## P2/c YTaO4(001) on F-43m BP(110)
ML-r2SCAN+rVV10 with HSE06 band edges results
valence offset (film less substrate): -3.67 eV

## K3P(0001) with a SrCl2(111) overlayer
ML-r2SCAN+rVV10 with HSE06 band edges results
valence offset (film less substrate): -5.60 eV

## monoclinic Ga2O3(100) with a RbNdSe2(0001) overlayer
ML-r2SCAN+rVV10 with HSE06 band edges results
remark: 4f levels left out
valence offset (film less substrate): 3.96 eV

## Li2PdO2(001) with a NaHoS2(0001) overlayer, lattice match 2
ML-r2SCAN+rVV10 with HSE06 band edges results
remark: 4f levels left out
valence offset (film less substrate): -0.06 eV